Q: What does ML-r²SCAN+rVV10 give for orthorhombic Ba₈CaLa₇Cu₇S₂₃ in Pnma?
A: The first-moment Debye temperature is 308 K.